Estimates, from a fitted model

For each compound: ML-estimated heat of formation [eV/atom]; ML-estimated Debye characteristic temperature [kelvins]; ML-estimated melting point [K]; ML-estimated highest zone-center phonon frequency [cm⁻¹]; ML-estimated Young's modulus [GPa]
SrH2O2: -2.01 337 1000 3942 48.4
HfAu: -0.59 251 2100 147 187
Gd2SeO6: -2.65 370 1900 839 129
Sb2As2O7: -1.43 249 800 844 44.1
Ge3Ru4: -0.22 350 1600 312 207
NaZrF5: -3.77 328 910 635 51
Co3Pd: -0.03 397 1600 258 198
Cd2Pd: -0.35 206 950 167 71